rubidium molybdate (C2) by ML-DFT-r2SCAN (remark: without LO-TO splitting) → highest zone-center phonon 903 cm⁻¹
Ge9 O32 Se3 Si4 (C2/m) by ML-r2SCANh (remark: without LO-TO splitting) → highest zone-center phonon 1049 cm⁻¹
Hf2 In2 O7 (C2/m) by ML-DFT-r2SCAN (remark: without LO-TO splitting) → highest zone-center phonon 874 cm⁻¹
Cl3 Cu1 Na1 (P21/c) by ML-DFT-r2SCAN (remark: without LO-TO splitting) → highest zone-center phonon 321 cm⁻¹
La4 O7 Se3 Si2 (I41/amd) by ML-DFT-r2SCAN (remark: without LO-TO splitting) → highest zone-center phonon 990 cm⁻¹
SrGeSe3 (Pnma) by ML-r2SCAN+rVV10 (remark: without LO-TO splitting) → highest zone-center phonon 294 cm⁻¹
Ra2ZnSb2 (Ccce) by ML-r2SCAN+rVV10 (remark: without LO-TO splitting) → highest zone-center phonon 168 cm⁻¹
Bi7 In1 O32 Sb8 (C2) by ML-DFT-r2SCAN (remark: without LO-TO splitting) → highest zone-center phonon 757 cm⁻¹
Mg2 Pt2 Y1 (I4/mmm) by ML-DFT-r2SCAN (remark: without LO-TO splitting) → highest zone-center phonon 297 cm⁻¹
Mn1 O7 Ta2 V1 (Pca21) by ML-DFT-r2SCAN (remark: without LO-TO splitting) → highest zone-center phonon 809 cm⁻¹
GaAl4N5 (I-4) by ML-DFT-r2SCAN (remark: without LO-TO splitting) → highest zone-center phonon 756 cm⁻¹
Ca2 Mo1 O6 W1 (C2/m) by ML-r2SCAN+U (remark: without LO-TO splitting) → highest zone-center phonon 779 cm⁻¹
K2Sr(H2P2O7)2·2H2O (P-1) by ML-DFT-r2SCAN (remark: without LO-TO splitting) → highest zone-center phonon 3500 cm⁻¹
RbY(SeO4)2 (P-3m1) by ML-r2SCAN+rVV10 (remark: without LO-TO splitting) → highest zone-center phonon 1003 cm⁻¹
Tl3PSeS3 (Cm) by ML-HSEsol (remark: without LO-TO splitting) → highest zone-center phonon 550 cm⁻¹
strontium magnesium molybdate (I4/m) by ML-DFT-r2SCAN (remark: without LO-TO splitting) → highest zone-center phonon 828 cm⁻¹
Ba1 P40 Sn28 Sr3 (Pc) by ML-DFT-r2SCAN (remark: without LO-TO splitting) → highest zone-center phonon 390 cm⁻¹
Ba3 Mo1 O6 (C2/m) by ML-DFT-r2SCAN (remark: without LO-TO splitting) → highest zone-center phonon 754 cm⁻¹
Ni4SnSi3 (P1) by ML-DFT-r2SCAN (remark: without LO-TO splitting) → highest zone-center phonon 403 cm⁻¹
Nb4 O12 Sr3 (Im-3) by ML-DFT-r2SCAN (remark: without LO-TO splitting) → highest zone-center phonon 756 cm⁻¹
Ag1 Cd2 Ga1 In1 Li1 S6 (P-1) by ML-DFT-r2SCAN (remark: without LO-TO splitting) → highest zone-center phonon 385 cm⁻¹
Mo3 O6 Y1 (Ia-3) by ML-r2SCAN+U (remark: without LO-TO splitting) → highest zone-center phonon 641 cm⁻¹
Ta2O5 (P21/m) by ML-r2SCAN+rVV10 (remark: without LO-TO splitting) → highest zone-center phonon 958 cm⁻¹
Nd2 S5 Th1 (Pnma) by ML-DFT-r2SCAN (remark: without LO-TO splitting) → highest zone-center phonon 336 cm⁻¹